These calculated values have been blurred a little, so none is exact

| formula | symmetry | system | theory | remark | result |
|---|---|---|---|---|---|
| α-aluminium oxide | - | defect pair of a missing Al atom and a substitutional Zn impurity at the Al site | approximate DFT-HSE06 | Zn_Al–v_Al(+2) can rearrange into a lower defect; Zn_Al–v_Al(+1) can rearrange into a lower defect; Zn_Al–v_Al can rearrange into a lower defect | double donor level (+2/+1) above Ev 0.56 eV |
| 4H-carborundum | - | defect pair of H at an interstitial site and H at an interstitial site | approximate DFT-HSE06 | - | transition level (+2/0) above Ev 0.65 eV |
| monoclinic HfO2 | P21/c | C on O's site next to Sr on Hf's site | approximate DFT-HSE06 | - | binding energy of the complex (positive = bound) for (C_O–Sr_Hf) (q = -1) from C_O (q = +1) + Sr_Hf (q = -2) 1.19 eV |
| monoclinic ZrO2 | P21/c | Sc on Zr's site next to interstitial H | approximate DFT-HSE06 | - | binding energy of the complex (positive = bound) for n-type limit, EF = Ec 0.07 eV |
| diamond cubic elemental silicon | Fd-3m | defect pair of Cl at an interstitial site and an As substitutional | approximate DFT-HSE06 | - | transition level (+2/0) above Ev 0.66 eV |
| alpha-quartz silicon dioxide | P3_221 | defect pair of a substitutional S impurity at the O site and a substitutional F impurity at the O site | approximate DFT-HSE06 | F_O–S_O(+1) has rearranged away from the named sites | binding energy of the complex (positive = bound) for (F_O–S_O) (q = +1) from F_O (q = +1) + S_O (q = 0) 0.33 eV |
| wurtzite gallium(III) nitride | P6_3mc | defect pair of a substitutional O impurity at the N site and a substitutional Mn impurity at the Ga site | approximate DFT-HSE06 | - | binding energy of the complex (positive = bound) for p-type limit, EF = Ev -0.76 eV |
| diamond-cubic carbon | Fd-3m | Ar diffusing interstitially, net charge 0 | approximate DFT-r2SCAN | At the highest saddle the closed shell isn't the lowest electronic state | 3D migration energy barrier Em 3.23 eV |